formula  theory  remark  electron barrier from the first layer into the second [eV]
junction between β-Ga₁.₂₅Al₀.₇₅O₃ and β-Ga₀.₅Al₁.₅O₃ (substrate: β-Ga₂O₃(2̄01))  an ML model of a dielectric-dependent hybrid+SOC  this method failed a lab check  0.6
NaSbO3/Sr0.5Pb0.5TiO3 on K0.5Ag0.5NbO3(001)  an ML model of a dielectric-dependent hybrid+SOC  this method failed a lab check  1.4
β-AlIn0.25Ga0.75O3/β-Al1.25In0.25Ga0.5O3 on β-Al0.25Ga1.75O3(−201)  an ML model of a dielectric-dependent hybrid+SOC  this method failed a lab check  0.1
junction between KNbO₃ and BiScO₃ (substrate: SrTiO₃(001))  an ML model of a dielectric-dependent hybrid+SOC  this method failed a lab check  1.5
YScO3/Ba0.5Ca0.5ZrO3 on K0.5Ag0.5SbO3(001)  an ML model of a dielectric-dependent hybrid+SOC  this method failed a lab check  -1.6
junction between β-AlGa₀.₇₅In₀.₂₅O₃ and β-Ga₀.₅Al₁.₅O₃ (substrate: β-Al₁.₅In₀.₂₅Lu₀.₂₅O₃(010))  an ML model of a dielectric-dependent hybrid+SOC  this method failed a lab check  0.9
junction between KNbO₃ and SrHfO₃ (substrate: K₀.₅Ag₀.₅TaO₃(001))  an ML model of a dielectric-dependent hybrid+SOC  this method failed a lab check  3.1
junction between β-Ga₀.₇₅Al₁.₂₅O₃ and β-Al₂O₃ (substrate: β-Ga₂O₃(010))  an ML model of a dielectric-dependent hybrid+SOC  this method failed a lab check  0.8
junction between Pb₀.₅Ca₀.₅TiO₃ and PbHf₀.₅Zr₀.₅O₃ (substrate: SrSnO₃(001))  an ML model of a dielectric-dependent hybrid+SOC  this method failed a lab check  0.6
junction between β-Al₁.₅In₀.₂₅Ga₀.₂₅O₃ and β-Ga₀.₇₅Al₁.₂₅O₃ (substrate: β-Ga₂O₃(001))  an ML model of a dielectric-dependent hybrid+SOC  this method failed a lab check  0.2
PbSn0.25Ti0.75O3/SrHfO3 on BiScO3(001)  an ML model of a dielectric-dependent hybrid+SOC  this method failed a lab check  2.5
junction between β-Ga₁.₅Al₀.₅O₃ and β-Ga₁.₅In₀.₅O₃ (substrate: β-AlIn₀.₅Ga₀.₅O₃(010))  an ML model of a dielectric-dependent hybrid+SOC  this method failed a lab check  -0.9
junction between Pb₀.₅Ca₀.₅HfO₃ and BaSn₀.₇₅Hf₀.₂₅O₃ (substrate: KTaO₃(001))  an ML model of a dielectric-dependent hybrid+SOC  this method failed a lab check  -1.1
β-Al1.25In0.25Ga0.5O3/β-Al1.25In0.5Ga0.25O3 on β-Al0.75In0.5Ga0.75O3(001)  an ML model of a dielectric-dependent hybrid+SOC  this method failed a lab check  -0.2
β-In0.5Ga1.5O3/β-Al0.25In0.5Ga1.25O3 on β-In0.25Ga1.75O3(−201)  an ML model of a dielectric-dependent hybrid+SOC  this method failed a lab check  0.1
junction between Bi₀.₅La₀.₅ScO₃ and Ag₀.₅Na₀.₅TaO₃ (substrate: LaAl₀.₂₅Sc₀.₇₅O₃(001))  an ML model of a dielectric-dependent hybrid+SOC  this method failed a lab check  -0.7
junction between β-In₀.₅Al₁.₅O₃ and β-YGaO₃ (substrate: β-Al₀.₅In₀.₂₅Ga₁.₂₅O₃(001))  an ML model of a dielectric-dependent hybrid+SOC  this method failed a lab check  0.2
junction between Pb₀.₅Sr₀.₅GeO₃ and NaSbO₃ (substrate: Ba₀.₅Sr₀.₅TiO₃(001))  an ML model of a dielectric-dependent hybrid+SOC  this method failed a lab check  0.2
junction between β-Al₁.₂₅In₀.₂₅Ga₀.₅O₃ and β-Ga₀.₅Al₁.₅O₃ (substrate: β-Al₀.₇₅Ga₁.₂₅O₃(2̄01))  an ML model of a dielectric-dependent hybrid+SOC  this method failed a lab check  0.5
SrHfO3/Ba0.5Sr0.5Hf0.75Sn0.25O3 on PbSnO3(001)  an ML model of a dielectric-dependent hybrid+SOC  this method failed a lab check  0.0
LaYO3/LaAl0.25Y0.75O3 on LaScO3(001)  an ML model of a dielectric-dependent hybrid+SOC  this method failed a lab check  -0.2
junction between LaLuO₃ and Bi₀.₅Y₀.₅ScO₃ (substrate: KNbO₃(001))  an ML model of a dielectric-dependent hybrid+SOC  this method failed a lab check  -1.9
BaTi0.75Ge0.25O3/CaSnO3 on LaAl0.5Ga0.5O3(001)  an ML model of a dielectric-dependent hybrid+SOC  this method failed a lab check  1.0
BiAlO3/KTa0.5Nb0.5O3 on NdGaO3(001)  an ML model of a dielectric-dependent hybrid+SOC  this method failed a lab check  -0.1